Calculated results with some random noise added

Q: What does approximate HSE06 give for substitutional Sc on the Si sublattice beside substitutional F on the C sublattice in 4H-SiC?
A: The binding energy of the pair in charge state -1 is 1.85 eV.

Q: What does approximate HSE06 give for diffusing Li interstitials [+1] in HfO2 (monoclinic)?
A: The rate-limiting migration barrier (within the (1 0 0) plane) is 1.54 eV.